| crystal | space group | functional | r²SCAN orientation-averaged coefficient of linear thermal expansion at 300 K [×10⁻⁶ K⁻¹] |
|---|---|---|---|
| triclinic NiTi$_2$O$_6$ | P1 | ML-r2SCAN, quasi-harmonic to first order | 6.3 |
| hexagonal Y$_3$Pd$_2$PtIn$_3$ | P$\bar{6}$2m | ML-r2SCAN, quasi-harmonic to first order | 12.6 |